Crystal, Symmetry, Method, Estimated bandgap [eV]
ordered Sr0.5Ca0.5AgAs, "I41/a, tetragonal", ML-r2SCAN+rVV10, 0.33